Crystal & Space group & System & Theory & Remark & Ionization energy [eV] \\
\hline
(01$\bar{1}$3) ordered RbYSe$_{0.5}$S$_{1.5}$ surface & P3m1 & - & ML-r2SCAN+rVV10 & - & 4.5 \\
(010) Cs$_{4}$FeBAs$_{8}$ surface & P$\bar{1}$ & - & ML-r2SCAN+rVV10 & - & 2.8 \\
(11$\bar{2}$0) SnHfO$_{3}$ surface & P6$_{3}$cm & - & ML-r2SCAN+U & - & 5.4 \\
(010) barium tetrafluorostannate surface & Cmcm & - & ML-DFT-r2SCAN & - & 6.0 \\
GdHoFe2O6 & P21 & (100) surface & ML-DFT-r2SCAN & 4f levels left out & 5.3 \\
(301) HgInAlSe$_{4}$ surface & I$\bar{4}$ & - & ML-DFT-r2SCAN & - & 6.0 \\
(001) CaAl$_{2}$SiS$_{6}$ surface & P4/ncc & - & ML-r2SCAN+rVV10 & - & 5.6 \\
Cs4Mn2HgI8 & P3 & (0001) surface & ML-r2SCAN+U+rVV10 & - & 5.3 \\
MgNbO3 & R-3 & (10-17) surface & ML-DFT-r2SCAN & - & 3.6 \\
(100) RbFeSiO$_{4}$ surface & Pna2$_{1}$ & - & ML-r2SCAN+U & - & 5.3 \\
(010) Cs$_{16}$K$_{2}$Ti$_{4}$O$_{17}$ surface & P$\bar{1}$ & - & ML-DFT-r2SCAN & - & 2.4 \\
(11$\bar{2}$6) Sr$_{2}$ZrSnN$_{4}$ surface & R$\bar{3}$m & - & ML-r2SCAN+rVV10 & - & 3.2 \\
(010) zinc selenate surface & Pnma & - & ML-DFT-r2SCAN & - & 8.4 \\
(010) SiS$_{2}$O$_{8}$ surface & P2/c & - & ML-DFT-r2SCAN & - & 9.6 \\
MgTeO3 & P21 & (10-2) surface & ML-DFT-r2SCAN & - & 6.3 \\
Mg2ZnGeTe2S2 & Pmn21 & (110) surface & ML-DFT-r2SCAN & - & 5.4 \\
(101) LiCd$_{2}$IBr$_{2}$ClF surface & P2$_{1}$/m & - & ML-r2SCAN+rVV10 & - & 6.9 \\
LiLu2CuSe4 & P21/c & (010) surface & ML-r2SCAN+rVV10 & - & 5.2 \\
(11$\bar{2}$) Na$_{2}$Ba$_{2}$UO$_{2}$S$_{4}$ surface & P$\bar{1}$ & - & ML-DFT-r2SCAN & - & 4.9 \\
(12$\bar{3}$0) Sr$_{3}$Mg$_{6}$Sn$_{2}$Ge$_{3}$ surface & P6$_{3}$/m & - & ML-DFT-r2SCAN & - & 3.2 \\
(103) titanium tetrafluoride surface & P$\bar{4}$2$_{1}$m & - & ML-r2SCAN+rVV10 & - & 10.3 \\
(100) Ag$_{2}$ZrI$_{6}$ surface & P2$_{1}$/c & - & ML-r2SCAN+D4 & - & 6.1 \\
(110) RbMgBO$_{3}$ surface & P2$_{1}$/c & - & ML-DFT-r2SCAN & - & 4.2 \\
(10$\bar{1}$0) calcium borophosphate surface & P3$_{2}$21 & - & ML-r2SCAN+rVV10 & - & 7.6 \\
(010) SbPO$_{5}$ surface & C2/c & - & ML-r2SCAN+rVV10 & - & 9.1 \\
(001) erbium phosphide surface & P$\bar{1}$ & - & ML-r2SCAN+rVV10 & 4f levels left out & 4.4 \\
(010) Ca$_{2}$GaCrO$_{5}$ surface & Ima2 & - & ML-DFT-r2SCAN & - & 5.0 \\
CaV2O6N2H6 & P21/c & (010) surface & ML-r2SCAN+rVV10 & - & 6.6 \\
(100) BiNbCl$_{8}$ surface & C2/c & - & ML-r2SCAN+rVV10 & - & 7.9 \\
(110) bismuth stannate surface & Fd$\bar{3}$m & - & ML-DFT-r2SCAN & - & 5.8 \\
(01$\bar{1}$8) CdSn$_{2}$GeSe$_{4}$ surface & R3m & - & ML-r2SCAN+rVV10 & - & 4.7 \\
(331) Al$_{2}$Sn$_{2}$O$_{7}$ surface & Fd$\bar{3}$m & - & ML-DFT-r2SCAN & - & 6.7 \\